Rough figures, taken from calculations and perturbed at random.

Q: What is the approximate r2SCAN (VASP, relaxed) change in electron Schottky barrier height for In for Si in plane 1 (site 1, with 1 Ti and 4 Si as neighbours) at a contact of amorphous Ti0.50Si0.50 on Si, sample 10? A: 0.1 eV.
Evaluating the donor level (1+/0) below E_c for the (Mg_Si–Hᵢ) defect complex in alpha-quartz silica (remark: the host may rearrange around Mg_Si–H_i(+1)) with approximate HSE06 gives 6.3 eV.
Turning to the amorphous Ti₀.₅₀(Si,Ge)0.50 contact to Si₀.₅Ge₀.₅ with Ge replaced by Se at film site 1 (neighbouring atoms 4 Ti, 2 Ge and 1 Si, sample 22), the approximate r2SCAN (VASP, relaxed) energy of segregation from the bulk amounts to -2.2 eV.
The approximate HSE06 data give the metastable acceptor level (0/1−) below E_c for Ca on La's site next to Mg on Al's site in rhombohedral LaAlO3 (R-3c) as about 4.3 eV.
In the approximate HSE06 description of the (Cl_O–V_O) defect complex in baddeleyite (zirconia), the triple donor level (3+/2+) above E_v is 3.79 eV.
Approximate r²SCAN | F on O's site next to Y on La's site in hexagonal La2O3 (P-3m1) | ΔE relative to the closest pair (lowest found, q = +1, d = 4.79 Å) | -0.12 eV
What does approximate HSE06 give for the double acceptor level (1−/2−) above E_v of the (Ti_Hf–V_O) defect complex in hafnium silicate (HfSiO₄) (#141)? about 5.2 eV.
In this work, the bulk-to-interface segregation energy ΔE_seg (GaAs bulk reference) for interfacial As-site P in the Al₀.₂₅Ga₀.₇₅As/GaAs(001) heterostructure (impurity sheet density 1.56×10¹⁴ cm⁻²) at the approximate r²SCAN level is 0.0 eV.
For the (Hf_Al–Mg_Al) defect complex in wurtzite aluminum nitride, the donor level (1+/0) above E_v expected from approximate PBE0 is 0.93 eV.
